compound & method & unrelaxed work of separation [J/m²] \\
\hline
single-layer phosphorene contacted by rhodium ditelluride & ML-r2SCAN+rVV10 & 0.34 \\
single-layer gallium(II) sulfide contacted by iridium ditelluride & ML-r2SCAN+rVV10 & 0.24 \\
single-layer WSSe (S side down) contacted by niobium nitride (100) & ML-r2SCAN+rVV10 & 1.13 \\
monolayer MoSe2 on TiS2 & ML-r2SCAN+rVV10 & 0.31 \\
single-layer h-BN contacted by niobium nitride (100) & ML-r2SCAN+rVV10 & 0.54 \\
single-layer α-In$_2$Se$_3$ (tetrahedral indium down) contacted by arsenic(0001) & ML-r2SCAN+rVV10 & 0.23 \\
single-layer molybdenum diselenide contacted by Ti$_3$C$_2$Cl$_2$ & ML-r2SCAN+rVV10 & 0.28 \\
single-layer gallium(II) sulfide contacted by platinum(110) & ML-r2SCAN+rVV10 & 1.27 \\
single-layer arsenene contacted by titanium(10-11) & ML-r2SCAN+rVV10 & 5.30 \\
single-layer WSSe (Se side down) contacted by titanium disulfide & ML-r2SCAN+rVV10 & 0.30 \\
single-layer molybdenum ditelluride contacted by nickel disilicide (111) & ML-r2SCAN+rVV10 & 0.44 \\
single-layer tin selenide contacted by gold(100) & ML-r2SCAN+rVV10 & 1.02 \\
monolayer MoSSe (Se side down) on TiTe2 & ML-r2SCAN+rVV10 & 0.28 \\
single-layer tin monoxide contacted by hafnium(0001) & ML-r2SCAN+rVV10 & 1.58 \\
single-layer platinum ditelluride contacted by osmium(10-10) & ML-r2SCAN+rVV10 & 2.29 \\